Calculated results with some random noise added

At the approximate HSE06 level, Sc in place of one Hf atom paired with a vacant O site in Hf0.5Zr0.5O2 in hafnia's polar orthorhombic form, with Hf and Zr in alternate (001) planes (remark: the host may rearrange around Sc_Hf(+1)) shows a binding energy with the Fermi level at the host's own trapped hole's level of 0.41 eV.

At the approximate HSE06 level, Zn on Ga's site next to Zn on Ga's site in beta-Ga2O3 (remark: the host may rearrange around Zn_Ga–Zn_Ga(+1)) shows a binding energy associated with Zn_Ga(0) + Zn_Ga(+1) → Zn_Ga–Zn_Ga(+1) of 0.86 eV.